Estimates for ideal, clean interfaces

{"formula": "Fm-3m Co2FeAl(110) on I4/mmm VNi3(101)", "xc": "ML-r2SCAN+rVV10", "work of interfacial separation [J m⁻²]": 4.85}
{"formula": "α-MoGe2(001)/6H SiC(0001)B interface", "xc": "ML-r2SCAN+rVV10", "remark": "this method failed a lab check: work of separation", "work of interfacial separation [J m⁻²]": 3.49}